Estimates, from a fitted model

The ML-estimated direct band-gap energy of MnS0.75Te0.25 lies near 3.0 electronvolts.